Compound; Symmetry; Case; Theory; Remark; Result
ZnB4Se4; R3m; -; ML-DFT (r2SCAN); -; formation energy -0.23 eV/atom
MgSO4; Cmcm; C on O's site; ML-DD-RSH-CAM; further charges may be stable; transition level above valence band (+1/0) 5.10 eV
ordered ZnGe0.5Si0.5P2; I-4; aluminum-for-germanium substitution, at the defect's most favorable μ limit; ML-r²SCAN with HSE06 band edges; further charges may be stable; formation energy with Fermi level in mid gap -0.04 eV
IrPd (11-20) surface; R-3; -; ML-r²SCAN+rVV10; -; work function 5.08 eV